Estimated by a model fitted to DFT

Q: What does ML-HSE06 give for the strontium-nickel pair (Sr_Al–Ni_i) in corundum (aluminum(III) oxide)?
A: The complex binding energy (Sr_Al^0 + Ni_i^2+ -> (Sr_Al–Ni_i)^2+, positive = bound) is 1.46 eV.

Q: What does surrogate HSE06 give for the vacancy-copper pair (V_Ge–Cu_i) in α-germanium?
A: The complex binding energy (neutral defects, positive = bound) is 1.75 eV.

Q: What does ML-estimated HSE06 give for the oxygen-carbon pair (O_C–C_i) in carbon in Fd-3m, No. 227?
A: The complex binding energy (neutral defects, positive = bound) is 5.34 eV.

Task: estimate the estimated HSE06 result for Al on Hf's site next to interstitial O in monoclinic HfO2 in P21/c.
Answer: complex binding energy (Al_Hf^- + O_i^+ -> (Al_Hf–O_i)^0, positive = bound) 1.2 eV

Q: What does surrogate HSE06 give for the lithium-chromium pair (Li_Zr–Cr_i) in monoclinic zirconium(IV) oxide?
A: The complex binding energy (Li_Zr^3- + Cr_i^+ -> (Li_Zr–Cr_i)^2-, positive = bound) is 1.68 eV.

Q: What does ML-HSE06 give for the carbon-potassium pair (C_Si–K_i) in elemental silicon-I?
A: The complex binding energy (Fermi energy at the valence band edge, positive = bound) is -0.21 eV.

Q: What does ML-HSE06 give for Be on Ga's site next to interstitial vanadium (V, which isn't a vacancy) in wurtzite GaN in P63mc?
A: The complex binding energy (Be_Ga^- + vanadium_i^+ -> (Be_Ga–vanadium_i)^0, positive = bound) is 1.48 eV.

Q: What does ML-estimated HSE06 give for the sodium-oxygen pair (Na_i–O_i) in 2H-tungsten(IV) selenide in P63/mmc, No. 194?
A: The complex binding energy (Fermi energy at mid-gap, positive = bound) is 0.29 eV.